{"formula": "Sc2OCl3", "sg": "C2/m", "xc": "ML-r2SCAN+rVV10", "mean electron effective mass [m_e]": 4.5}